Surrogate-model predictions

ML-estimated r2SCAN+rVV10 predicts that the Sc3InN(100)/PtCoO2(0001) interface has a work of separation of 5.48 J/m2.